Estimated by a model fitted to DFT

body-centered tetragonal In(001) deposited on tetragonal MoSi₂(001) by ML-r2SCAN+rVV10 => work of separation W_sep 1.5 J/m^2
Ni(001) on top of WB(112) (α-MoB structure) by ML-r2SCAN+rVV10 (remark: this method has passed no lab check, and failed one on pairs that react) => work of separation W_sep 4.7 J/m^2